crystal  functional  specific interface energy γi [J m⁻²]
GaAs (110) with a CrP₂ overlayer  ML-DFT-r2SCAN  1.37
SiGe (001) with an YGe overlayer  ML-DFT-r2SCAN  0.75